Surrogate-model predictions

ML-predicted r2SCAN+rVV10 run on hexagonal WC(10-10) on top of rhombohedral NaRhO2(10-14) (remark: this method failed a lab check: work of separation) finished: work of separation per unit area = 2.14 J/m²
ML-predicted r2SCAN+rVV10 run on I41/a SrZnF4(001) on I-42m Cu2ZnGeS4(001) finished: work of separation per unit area = 0.58 J/m²
ML-predicted r2SCAN+rVV10 run on Tl(0001) on PbWO4(101) (scheelite structure) (remark: this method failed a lab check: a work of adhesion's change between two substrates) finished: interface separation energy = 0.45 J/m²
ML-predicted r2SCAN+rVV10 run on tetragonal TiAl3(001) on top of hexagonal Si3N4(10-10) (remark: this method failed a lab check: work of separation) finished: work of separation per unit area = 2.81 J/m²
ML-predicted r2SCAN+rVV10 run on P4/mmm TaRu(111) on Fddd TiSi2(010) finished: work of separation per unit area = 4.31 J/m²
ML-predicted r2SCAN+rVV10 run on Im-3m Li(110) on P4132 Ta3Al2C(100) finished: work of separation per unit area = 2.48 J/m²
ML-predicted r2SCAN+rVV10 run on Fm-3m Ni(111) on F-43m GaN(111)A (remark: this method failed a lab check: work of separation) finished: work of separation per unit area = 3.99 J/m²
ML-predicted r2SCAN+rVV10 run on cubic LaPd3(110) on top of orthorhombic Mo2C(010) finished: work of separation per unit area = 3.52 J/m²
ML-predicted r2SCAN+rVV10 run on P63/mmc C(0001) on Cmcm YGe3(010) finished: work of separation per unit area = 0.99 J/m²
ML-predicted r2SCAN+rVV10 run on Pm-3m YB6(110) on I-42d ZnGeAs2(101) (remark: this method failed a lab check: work of separation) finished: work of separation per unit area = 1.4 J/m²
ML-predicted r2SCAN+rVV10 run on Fm-3m Ag(100) on Pm-3m ScPd3(100) finished: work of separation per unit area = 3.27 J/m²
ML-predicted r2SCAN+rVV10 run on Zr(0001) on Sn-ended Ti2SnC(0001) (211 MAX structure) (remark: this method has passed no lab check, and failed one on pairs that react) finished: interface separation energy = 3.42 J/m²
ML-predicted r2SCAN+rVV10 run on orthorhombic LaGaO3(001) on top of cubic Dy2O3(110) finished: work of separation per unit area = 1.78 J/m²
ML-predicted r2SCAN+rVV10 run on cubic YB12(100) on top of cubic Xe(111) (remark: this method failed a lab check: work of separation) finished: work of separation per unit area = 0.22 J/m²
ML-predicted r2SCAN+rVV10 run on cubic CsPbCl3(100) on top of tetragonal SrMoO4(001) finished: work of separation per unit area = 0.59 J/m²
ML-predicted r2SCAN+rVV10 run on orthorhombic Ca2Sn(100) on top of hexagonal BeO(10-10) finished: work of separation per unit area = 0.91 J/m²
ML-predicted r2SCAN+rVV10 run on fcc Au(111) on top of cubic CsCl(110) (remark: this method failed a lab check: work of separation) finished: work of separation per unit area = 0.44 J/m²
ML-predicted r2SCAN+rVV10 run on cubic HfW2(100) on top of cubic SrTe(100) (remark: this method failed a lab check: work of separation) finished: work of separation per unit area = 1.37 J/m²
ML-predicted r2SCAN+rVV10 run on hexagonal Zn(0001) on top of cubic AlP(111)A (remark: this method failed a lab check: work of separation) finished: work of separation per unit area = 1.17 J/m²
ML-predicted r2SCAN+rVV10 run on rhombohedral NdAlO3(0001) on top of grossite CaAl4O7(100) finished: work of separation per unit area = 2.09 J/m²
ML-predicted r2SCAN+rVV10 run on rhombohedral PdCoO2(01-15) on top of Ruddlesden-Popper Ba2ZrS4(001) (remark: this method failed a lab check: work of separation) finished: work of separation per unit area = 1.39 J/m²
ML-predicted r2SCAN+rVV10 run on tetragonal Hf2Ge(211) on top of hcp Lu(10-11) finished: work of separation per unit area = 3.04 J/m²
ML-predicted r2SCAN+rVV10 run on tetragonal TiSb2(101) on top of tetragonal AgGaSe2(101) (remark: this method failed a lab check: work of separation) finished: work of separation per unit area = 0.97 J/m²
ML-predicted r2SCAN+rVV10 run on hexagonal WC(10-10) on top of hexagonal Be(0001) finished: work of separation per unit area = 4 J/m²
ML-predicted r2SCAN+rVV10 run on B2 VTc(110) on top of rhombohedral CdCN2(11-20) (remark: this method failed a lab check: work of separation) finished: work of separation per unit area = 2.04 J/m²
ML-predicted r2SCAN+rVV10 run on P6/mmm TiB2(10-12) on P63/mmc NiSb(10-11) finished: work of separation per unit area = 3.59 J/m²
ML-predicted r2SCAN+rVV10 run on R-3m KNdTe2(10-14) on R-3c AlF3(01-12) finished: work of separation per unit area = 0.67 J/m²
ML-predicted r2SCAN+rVV10 run on R-3m KPrO2(10-14) on I-43d Sc4C3(110) finished: work of separation per unit area = 1.27 J/m²
ML-predicted r2SCAN+rVV10 run on antifluorite Rh2P(100) on top of tetragonal CoPt(100) finished: work of separation per unit area = 4.22 J/m²
ML-predicted r2SCAN+rVV10 run on tetragonal NbAs(001) on top of orthorhombic Pd7Se4(100) finished: work of separation per unit area = 3.66 J/m²
ML-predicted r2SCAN+rVV10 run on orthorhombic CoB(001) on top of hexagonal Dy(10-10) finished: work of separation per unit area = 3.82 J/m²
ML-predicted r2SCAN+rVV10 run on tetragonal BiOI(001) on top of spinel MgIn2S4(100) finished: work of separation per unit area = 0.17 J/m²